According to ML-r2SCAN meta-GGA, Ga$_{2}$In$_{2}$Au$_{7}$ (C2/m) has a bare plasma frequency ω$_{pl}$ of 5.78 eV. According to ML-r2SCAN meta-GGA, a (001)-oriented surface of Zn$_{4}$Sc$_{8}$Y$_{4}$PN$_{3}$ (P4/mmm) has a work function of 2.96 eV. According to ML-HSE06 hybrid DFT, PtTbKSe$_{3}$ (C2/m) has a static dielectric constant ε$_{0}$ of 12.6. According to ML-r2SCAN+rVV10, a-TaTiZnO$_{x}$ (Ta:Ti:Zn = 78:12:10) (remark: a learned potential made the glass) has an E of 95 GPa. According to an ML model of a dielectric-dependent hybrid with spin–orbit coupling, the β-Ga$_{0.5}$Al$_{1.5}$O$_{3}$/β-AlGa$_{0.75}$In$_{0.25}$O$_{3}$ heterojunction, coherently strained to (001)-oriented β-Ga$_{2}$O$_{3}$ (remark: this method failed a lab check) has a band offset VBM(first layer) − VBM(second layer) of -0.14 eV. At the ML-r2SCAN+rVV10 level, TcNa$_{2}$I$_{2}$Br$_{4}$ (C2/m) shows an effective mass of a hole (m*$_{h}$) of 1.90 m_0. According to ML-r2SCAN+rVV10, ScKCl$_{3}$ (R3) has a m$_{e}$* of 6.1 m_0. At the ML-r2SCAN meta-GGA level, Ni$_{7}$ZnC$_{2}$N$_{14}$ (P4$_{2}$nm) shows an electrical resistivity at 300 K of 52 μΩ·cm. At the ML-HSE06 with spin–orbit coupling level, In0.5Ga0.5As/In0.25Ga0.75As0.8125Sb0.1875 on InP0.75Sb0.25(001) (remark: this method failed a lab check) shows a band offset VBM(first layer) − VBM(second layer) of -0.19 eV. According to ML-r2SCAN+rVV10 with HSE06 band edges, the CaMoO$_{4}$(001) (I4$_{1}$/a)/InP(100) (F-43m) interface, coincidence cell 2 has a band offset VBM(film) − VBM(substrate) of -3.78 eV. At the ML-r2SCAN+rVV10 level, amorphous Mg54Ge24Si22 oxide (remark: a learned potential made the glass) shows a formation energy per atom (E$_{form}$) of -2.63 eV/atom. At the ML-r2SCAN meta-GGA level, a dilute Ge solute in W (Pm-3n) shows a heat of solution ΔH$_{sol}$ from the pure element of 0.83 eV. At the ML-r2SCAN meta-GGA level, K2TiO2S (Cmcm) shows a m$_{e}$* of 1.44 m_0. According to ML-r2SCAN+rVV10, Zr$_{3}$AlN(001) (Cmcm) on top of Hf$_{2}$Si(211) (I4/mcm) (remark: this method failed a lab check) has a work of separation W$_{sep}$ of 3.31 J/m². At the ML-r2SCAN meta-GGA level, the (114) surface of V6GeZn (I4/mmm) shows a work function of 4.56 eV. At the ML-r2SCAN+rVV10 level, amorphous Ge59Ga16Se25 (remark: a learned potential made the glass) shows a mass density of 5.08 g/cm³. According to ML-r2SCAN+rVV10, YSe(100) (Fm-3m) on top of MgPSe$_{3}$(0001) (R-3) (remark: this method failed a lab check) has a work of separation W$_{sep}$ of 0.96 J/m². At the ML-r2SCAN+U level, a (20-1)-oriented surface of CrBiSbO$_{6}$ (C2) shows an ionization energy of 5.98 eV. According to ML-r2SCAN meta-GGA, a (11-2)-oriented surface of PdSrIO$_{6}$ (C2) has a H adsorption energy (r2SCAN) of -2.04 eV. According to ML-HSE06 hybrid DFT, V$_{3}$Sr$_{3}$BaO$_{11}$ (I-42m) has a predicted VBM–CBM gap of 1.61 eV. At the ML-r2SCAN meta-GGA level, TiGe$_{2}$ on GaSb(110) shows an interface energy per unit area of 1.06 J/m². At the ML-r2SCAN with HSE06 band edges level, Cd on AlGaN$_{2}$(0001) (remark: this method failed a lab check) shows a φ$_{Bn}$ of 1.44 eV. At the ML-r2SCAN+rVV10 level, Ca8Tl3Bi8Au12 (P21212) shows a ΔE$_{f}$ of -0.61 eV/atom. According to ML-HSE06 hybrid DFT, a N-for-S substitution (N$_\text{S}$) in CdAl$_{3}$LuS$_{7}$ (I4/m) (remark: further charges may be stable) has a (0/1−) acceptor level above the valence band of 0.68 eV. According to ML-HSE06 hybrid DFT, FeSr$_{2}$O$_{3}$Br (P4/nmm) has a high-frequency dielectric constant of 3.99. At the ML-r2SCAN meta-GGA level, the (110) surface of YAg8Ga4 (I4/mmm) shows a surface formation energy of 0.98 J/m². According to ML-DFT (PBEsol), PdAg$_{2}$Mn (P4$_{2}$/mmc) has an electrical resistivity at 300 K of 6.3 μΩ·cm. According to ML-r2SCAN+rVV10, a (110)-oriented surface of Bi$_{6}$Sr$_{4}$O$_{19}$ (I23) has an ionization energy of 5.74 eV. According to ML-r2SCAN+rVV10, amorphous tellurium silicon tin oxide (Si/(Te+Si+Sn) = 0.29, Sn/(Te+Si+Sn) = 0.21) (remark: a learned potential made the glass) has an E of 58 GPa. At the ML-r2SCAN meta-GGA level, Bi$_{7}$YSi$_{8}$O$_{28}$ (C2) shows a high-frequency dielectric constant ε$_{∞}$ (r2SCAN) of 3.93. According to ML-r2SCAN with HSE06's shift, a-Ge–As–Se–S (41 at.% Ge, 24 at.% As, 26 at.% Se and 9 at.% S) (remark: a learned potential made the glass; this method failed a lab check) has a predicted Tauc optical gap of 0.76 eV. According to ML-r2SCAN+rVV10, amorphous P52Mg36Zr12 oxide (remark: a learned potential made the glass) has an E of 76 GPa.